Machine-learning estimates, not calculations

We ran ML-predicted r2SCAN+rVV10 on a hexagonal Mg (10-10)/cubic perovskite RbCaF3 (100) junction (remark: this method failed a lab check: work of separation) and found that its interface separation energy is 0.59 J/m2.
When a cubic InSb (110)/orthorhombic Sc2Se3 (001) junction is calculated with ML-predicted r2SCAN+rVV10, the interface separation energy is 0.41 J/m2.
When Tl (0001) bonded to baddeleyite-type ZrO2 (111) is calculated with ML-predicted r2SCAN+rVV10 (remark: this method failed a lab check: a work of adhesion's change between two substrates), the work of interfacial separation per unit area is 0.46 J/m2.
When an orthorhombic ZrTe5 (010)/rhombohedral InSe (0001) junction is calculated with ML-predicted r2SCAN+rVV10 (remark: this method failed a lab check: work of separation), the interface separation energy is 0.19 J/m2.